Crystal  Symmetry  Theory  Highest longitudinal piezoelectric charge constant d [pC/N]
tetragonal Zn$_2$TiO$_4$  -  ML-r2SCAN  0.0
Cd$_4$Se$_3$Te  Pmn2$_1$, #31  ML-r²SCAN+rVV10 and r²SCAN  7.0
Ag3SbSe3S  Cm  ML-r2SCAN  13.5
Sn$_4$OS$_3$  Pmn2$_1$, #31  ML-r2SCAN  20.6
AgZnAsS$_4$  Pna2$_1$, #33  ML-r2SCAN  4.0
Sr$_2$ZnP$_2$  Cmc2$_1$, #36  ML-r2SCAN  25.4
Li$_6$Ta$_3$CrP$_6$O$_{27}$  Pna2$_1$, #33  ML-r2SCAN  2.2
Zn(HoH$_3$)GeO$_3$  Pna2$_1$, #33  ML-r²SCAN+rVV10 and r²SCAN  3.1